Output of a DFT surrogate for possibly hypothetical materials (not simulated directly)

| compound | space group | system | method | remark | result |
|---|---|---|---|---|---|
| SnMoO₅ | #2 | T/K = 300 | ML-r²SCAN+rVV10 | - | isotopically pure lattice thermal conductivity 7.6 W/(m K) |
| YSc₂Se₃ | #164 | - | ML-r2SCAN | - | bulk modulus 87 GPa |
| Mn₆Sb₃WS₁₄ | #2 | - | ML-r2SCAN | without LO-TO splitting | highest zone-center phonon frequency 354 cm⁻¹ |
| Al₃AsS₃(010) slab | #7 | - | ML-r2SCAN | - | ionization potential 6.19 eV |
| Ca₂PbSnHf₂O₁₀ | #2 | - | ML-r2SCAN | - | estimated band gap 2.70 eV |
| YSI | #59 | - | ML-r2SCAN | - | electronic permittivity by r2SCAN 4.47 |
| BaHgSe₂ | #26 | - | ML-r2SCAN | - | formation energy -1.34 eV per atom |
| K₂CaSnO₄(100) slab | #82 | - | an ML model of the study of adsorption in HSE06+D4 (starting from r²SCAN's structures) | - | adsorption energy of H by HSE06+D4 -0.02 eV |
| Fd3̄m C(100) on top of P6₃/mmc Li₃P(101̄1) | - | - | ML-r²SCAN+rVV10 with HSE06 band edges | - | valence offset (film less substrate) -0.30 eV |
| Gd₄Zr₃O₁₂ | #1 | - | ML-r2SCAN | - | hole mass 9.6 m_e |
| VN(100)/1L-MoTe₂ | - | - | ML-r²SCAN+rVV10 with HSE06 band edges | this method failed a lab check | electron barrier 0.30 eV |
| Cd₀.₇₅Zn₀.₂₅S/Al₀.₇₅In₀.₂₅As heterostructure on GaAs(110) | - | - | ML-HSE06+SOC | this method failed a lab check | hole barrier from the first layer into the second -1.24 eV |
| MgCr/a-Al₂O₃ interface, with 7 interfacial O atoms per nm² | - | - | ML-r2SCAN | a learned potential made the glass | unrelaxed work of separation 2.47 J/m² |
| Mg3VSi9N6O6 | Pnn2 | - | ML-r²SCAN, averaged at 300 K, over all directions | - | mean hole mass 13.5 mₑ |
| Rh4CoPd3 | Cmcm | - | ML-r2SCAN | - | plasma frequency 4.77 eV |
| Al₃TlAg₈B₄Se₁₆ | #164 | - | ML-HSE06 | - | electronic permittivity 6.98 |
| Sr₃MnSb₂Fe₉ | #164 | - | ML-r²SCAN+U | - | shear modulus 35.8 GPa |
| Cd₀.₅₆₂₅Zn₀.₄₃₇₅Se/In₀.₁₂₅Al₀.₈₇₅As₀.₄₃₇₅Sb₀.₅₆₂₅ heterostructure on InP(001) | - | - | ML-HSE06+SOC | this method failed a lab check | hole barrier from the first layer into the second -1.09 eV |
| C₁₈H₃₀F₂O₂P₂ | #2 | - | ML-r²SCAN+rVV10 | - | mean electron effective mass 5.9 electron masses |
| Fm-3m Mg2Sn(111) on F-43m ZnTe(100) | - | - | ML-r²SCAN+rVV10 with HSE06 band edges | - | valence offset (film less substrate) 1.03 eV |
| Dy₂O₂(CO₃) | #63 | - | ML-r2SCAN | - | static dielectric constant 12.2 |
| Al₀.₉₃₇₅In₀.₀₆₂₅As/Ge₀.₄₀₆₂₅Si₀.₅₉₃₇₅ heterostructure on Ge₀.₉Sn₀.₁(001) | - | - | ML-HSE06+SOC | this method failed a lab check | hole barrier from the first layer into the second -0.73 eV |
| MoSb | #62 | - | ML-r2SCAN | - | estimated band gap 0.00 eV |
| Pm3̄m KMgF₃(100) on top of F4̄3m HfPdSn(110) | - | - | ML-r²SCAN+rVV10 with HSE06 band edges | - | valence offset (film less substrate) -6.40 eV |
| Ta₂Pt₃Sn₂ | #160 | - | ML-HSE06 | - | electronic permittivity 18.5 |
| Ca₂₇Po₂S₂₅ | #71 | Po_S center | ML-r²SCAN+rVV10 with HSE06 band edges | further charges may be stable | transition level above valence band (+1/0) 0.08 eV |
| germanium-arsenic-boron-sulfur glass (18 at.% Ge, 9 at.% As, 6 at.% B and 67 at.% S) | - | - | ML-r²SCAN with HSE06's shift | a learned potential made the glass; this method failed a lab check | estimated Tauc gap 2.42 eV |
| YCu₃₆Sn₂₃ | #146 | - | ML-r2SCAN | - | estimated band gap 0.00 eV |
| KMn2FeO6 | C2/m | at 300 K | ML-r²SCAN+U | - | isotopically pure lattice thermal conductivity 14.9 W/(m K) |
| NbS₂/1L-WSe₂ | - | - | ML-r²SCAN+rVV10 with HSE06 band edges | this method failed a lab check | electron barrier 1.92 eV |
| DyTiAl₁₆Ir₃Rh₁₄ | #107 | - | ML-PBEsol | - | resistivity at 300 K 10.5 μΩ cm |
| bilayer ZrTe | - | - | ML-r²SCAN+rVV10 | this method failed a lab check | work of separation 0.493 J/m² |